Estimated by a model fitted to DFT

1. Pnma Ca₂SiO₄ (010)/Pnnm CaCl₂ (110) interface: ML-estimated r2SCAN+rVV10 separation work 0.8 J/m^2
2. P4₂/mnm RuO₂ (101)/C2/m MgV₂O₆ (001) interface: ML-estimated r2SCAN+rVV10 (remark: this method failed a lab check: work of separation) separation work 1.4 J/m^2